BaN3SrTa (C2/c, #15) / ML-DFT-r2SCAN (remark: without LO-TO splitting) / ω_max(Γ) 877 cm⁻¹
AuMnTe4 (P2/m, #10) / ML-r2SCAN+rVV10 (remark: without LO-TO splitting) / ω_max(Γ) 196 cm⁻¹
K2Mg3Te4 (P1, #1) / ML-r2SCAN+rVV10 (remark: without LO-TO splitting) / ω_max(Γ) 305 cm⁻¹
NO4Sc (Aem2, #39) / ML-r2SCAN+rVV10 (remark: without LO-TO splitting) / ω_max(Γ) 1678 cm⁻¹
Hf2NaO6Sc (R-3, #148) / ML-PBE0 (remark: without LO-TO splitting) / ω_max(Γ) 702 cm⁻¹
Ca5Fe4O11 (P-1, #2) / ML-r2SCAN+rVV10 (remark: without LO-TO splitting) / ω_max(Γ) 704 cm⁻¹
O8SiSr6 (Fm-3m, #225) / ML-DFT-r2SCAN (remark: without LO-TO splitting) / ω_max(Γ) 575 cm⁻¹
FeO12Te4 (P1, #1) / ML-r2SCAN+U (remark: without LO-TO splitting) / ω_max(Γ) 788 cm⁻¹
CdCrO5P (C2/c, #15) / ML-r2SCAN+U (remark: without LO-TO splitting) / ω_max(Γ) 1080 cm⁻¹
N4Zr3 (I-43d, #220) / ML-DFT-r2SCAN (remark: without LO-TO splitting) / ω_max(Γ) 672 cm⁻¹
Al4HfO8 (C2/m, #12) / ML-r2SCAN+U (remark: without LO-TO splitting) / ω_max(Γ) 905 cm⁻¹
Sc5O6(BO3) (Cmc21) / ML-DFT-r2SCAN (remark: without LO-TO splitting) / ω_max(Γ) 1298 cm⁻¹
V2NiPd8 (C2/m) / ML-DFT-r2SCAN (remark: without LO-TO splitting) / ω_max(Γ) 242 cm⁻¹
Mo5Ge3B (P63/mcm) / ML-DFT-r2SCAN (remark: without LO-TO splitting) / ω_max(Γ) 580 cm⁻¹
F6K2Mn (P-3m1, #164) / ML-DFT-r2SCAN (remark: without LO-TO splitting) / ω_max(Γ) 634 cm⁻¹
GeMgNa2Te4 (I-4, #82) / ML-r2SCAN+rVV10 (remark: without LO-TO splitting) / ω_max(Γ) 267 cm⁻¹
Ac2S3 (R-3c, #167) / ML-r2SCAN+rVV10 (remark: without LO-TO splitting) / ω_max(Γ) 284 cm⁻¹
CoLaN3 (P4bm, #100) / ML-DFT-r2SCAN (remark: without LO-TO splitting) / ω_max(Γ) 1743 cm⁻¹
BaF22P2Xe5 (Fmmm, #69) / ML-DFT-r2SCAN (remark: without LO-TO splitting) / ω_max(Γ) 818 cm⁻¹
MgNY3 (P-6m2, #187) / ML-DFT-r2SCAN (remark: without LO-TO splitting) / ω_max(Γ) 398 cm⁻¹
PbMg2ZrO6 (R3) / ML-DFT-r2SCAN (remark: without LO-TO splitting) / ω_max(Γ) 662 cm⁻¹
Au3Cu3Mg2 (P63/mmc, #194) / ML-DFT-r2SCAN (remark: without LO-TO splitting) / ω_max(Γ) 264 cm⁻¹
NaNdTi2O6 (Pmc21) / ML-DFT-r2SCAN (remark: without LO-TO splitting) / ω_max(Γ) 826 cm⁻¹
Co3O2F4 (P21/c) / ML-r2SCAN+U (remark: without LO-TO splitting) / ω_max(Γ) 735 cm⁻¹